Approximate values from a learned model for real and hypothetical materials.

ML-r2SCAN+SOC run on K3Ac2BiS6 (C2/m, #12) finished: conduction spin splitting = 0.0 meV